These calculated values have been blurred a little, so none is exact

Q: What does approximate HSE06 give for P on Si's site next to Sc on Si's site in 4H-SiC (space group P63mc)?
A: The binding energy Eb for P_Si• + Sc_Si′ → (P_Si-Sc_Si)× (positive = bound) is 0.37 eV.

Task: estimate the approximate HSE06 result for Sr on Hf's site next to Ti on Hf's site in HfZrO4 (space group Pc) (an ordered alloy).
Answer: binding energy Eb for Sr_Hf′′ + Ti_Hf′′ → (Sr_Hf-Ti_Hf)′′′′ (positive = bound) -0.4 eV

Task: estimate the approximate HSE06 result for a Si-on-Hf substitution paired with Cu in an interstitial position (Si_Hf–Cu_i) in monoclinic hafnium(IV) oxide (space group P21/c, no. 14) (remark: some electrons of Si_Hf(-2) may be the host's own).
Answer: binding energy Eb for Si_Hf′′ + Cu_i• → (Si_Hf-Cu_i)′ (positive = bound) 2.35 eV